Machine-learning estimates for real and hypothetical materials (not simulated directly):

We ran ML-r²SCAN on the silver chromium titanium selenide Ag₂Cr₂TiSe₆ (P3̄1m) and found that its εs is 38.6.
We ran ML-r²SCAN on the strontium fluoride SrF₂ (Fm3̄m) and found that its εs is 6.47.
We ran ML-r2SCAN and r2SCAN+rVV10 on CH₃F₃O (P2₁/c) and found that its εs is 3.62.
When AgAlO2 (Pna21) is calculated with ML-r²SCAN, the εs is 9.0.
When fergusonite PrNbO₄ is calculated with ML-r²SCAN, the εs is 20.6.
We ran ML-r2SCANh on Mn₂Sn₂As₃Sb (C2) and found that its εs is 16.3.
We ran ML-r2SCAN and r2SCAN+rVV10 on the potassium gallium gold sulfide K₄Ga₄Au₆S₂₃ (P1̄) and found that its εs is 8.2.
When Na₅SiSe₄(SeH) (C2/m) is calculated with ML-r²SCAN, the εs is 9.0.
We ran ML-r2SCAN0 on Ba(IO₃)₂·H₂O (P2₁/c) and found that its εs is 8.2.
When the calcium scandium oxide CaSc₂O₄ (C2/m) is calculated with ML-r2SCAN and r2SCAN+rVV10, the εs is 16.9.
When the zinc copper nickel oxide Zn₁₁Cu₂NiO₁₄ (R3̄m) is calculated with ML-r2SCAN+rVV10, the εs is 17.8.
When the bismuth copper iron oxide Bi₂CuFeO₆ (P2₁/c) is calculated with ML-r2SCAN+U and HSE06, the εs is 51.9.
We ran ML-r2SCAN+U, with HSE06's ε∞ on the gadolinium silver oxide Gd₃AgO₆ (P1̄) and found that its εs is 15.9.
When the zirconium tantalum nitride ZrTaN₃ (P2₁) is calculated with ML-r²SCAN, the εs is 45.8.
When Ba2Mo2TeO9 (P-1) is calculated with ML-r²SCAN, the εs is 14.2.
We ran ML-r²SCAN on CsClO4 (Cmcm) and found that its εs is 4.96.